Properties predicted by machine learning for real and hypothetical materials:

Crystal, Space group, System, Functional, Remark, Result
Sr2InAlO5, P21/m, -, ML-r2SCAN, -, incompressibility 114 GPa
SrO2, Pa-3, -, ML-r2SCAN, -, ε_∞ 2.87
Ra(OH)Br, Pnma, H vacancy, ML-DD-RSH-CAM, further charges may be stable, (+/0) level relative to the valence band maximum 1.68 eV
Pt, I-43m, dilute Ni impurity, ML-r2SCAN, -, solution energy relative to the elemental solute -0.40 eV
Na2Al5InTe6S2, Cc, -, ML-r²SCAN+rVV10, -, electron effective mass 0.79 mₑ
Ba3Sr9Sc4I4Br8, P4/mmm, (101)-oriented surface, ML-r2SCAN, -, γ_surf 0.34 J m-2
monolayer GeS on Mg(10-10), -, -, ML-r²SCAN+rVV10 with HSE06 band edges, this method failed a lab check, barrier height Φ_Bn 0.61 eV
a-Ga0.6Be0.4O1.3–GaN interface, -, -, ML-r²SCAN with hybrid band edges, a learned potential made the glass; this method failed a lab check, band offset CBM(insulator) − CBM(semiconductor) 1.09 eV
ZrRu3B2, P6/mmm, (10-11)-oriented surface, ML-PBEsol, -, γ_surf 2.72 J m-2
amorphous B0.41Ta0.31Si0.28O1.95, -, -, ML-r²SCAN+rVV10, a learned potential made the glass, Young's modulus E 57 GPa
amorphous Sr0.7Hf0.3O1.3 on 4H-SiC, -, -, ML-r²SCAN with hybrid band edges, a learned potential made the glass; this method failed a lab check, band offset CBM(insulator) − CBM(semiconductor) -0.20 eV
NaZnSnPSi, R3m, -, ML-r²SCAN+rVV10, -, predicted bandgap 0.32 eV
P63/mmc Zr3Al3C5(0001) on P63/mmc Al5C3N(0001), -, -, ML-r²SCAN+rVV10, this method failed a lab check, work per unit area to separate the interface into two free surfaces 1.53 J m-2
Sb in Ni at 900 K, -, -, ML-r2SCAN, -, segregation free energy at grain boundaries (ΔF_seg) -0.72 eV
amorphous Zr0.78B0.12Zn0.1O1.84, -, -, ML-r²SCAN+rVV10, a learned potential made the glass, energy of formation from the elements -3.40 eV per atom
CaMnGe, P4/nmm, at 300 K, ML-r2SCAN, -, isotopically pure lattice thermal conductivity 7.3 W m⁻¹ K⁻¹